ZnGa2O4(100) [Fd-3m]/ZrGeO4(112) [I4_1/a] stack by ML-r²SCAN+rVV10 => dipole potential step across the interface 0.3 eV
Y-Al-Co-Ni compound Y3Al3Co4Ni (No. 62) by ML-DFT-r2SCAN => Pugh ratio (K/G) 2.3
WMoSe5 (P21/c) by ML-r²SCAN+rVV10 => site magnetic moment (max.) 0.4 μB
C11H11CaSO7 (No. 2) by ML-r²SCAN+rVV10 => cohesion energy 5.1 eV atom⁻¹
Ba3Pd4Bi2Se2 (barium palladium bismuth selenide) (No. 164) by ML-r²SCAN+rVV10 => optical dielectric constant (real part, 633 nm) 5
KV2SrTi2Ta2O12 (No. 115) by ML-DFT-r2SCAN => volumetric mass density 6.4 g/cm³
V3IrGa3Si2 (vanadium iridium gallium silicide) (No. 189) by ML-DFT-r2SCAN => universal anisotropy index (5G_V/GR + KV/KR − 6) 0.6
Ra2ZrO4 (radium zirconium oxide) (No. 14), for T = 300 K by ML-DFT-r2SCAN => median mean free path of heat carriers 9 nm
Mg4GaFe3Ag2Rh4 (No. 115) by ML-DFT-r2SCAN => imaginary permittivity ε″ at 633 nm 20
FrBiOSe (No. 29) by ML-r²SCAN + SOC => spin splitting of the conduction band 45 meV
Nb-Rh-Hf compound NbRh2Hf (No. 139) by ML-DFT-r2SCAN => stiffness matrix element C13 181 GPa
HgZn2Te3 (mercury zinc telluride) (No. 9) by ML-r²SCAN+rVV10 and r²SCAN => thin-film piezo coefficient e31f (max.) 0.06 C/m²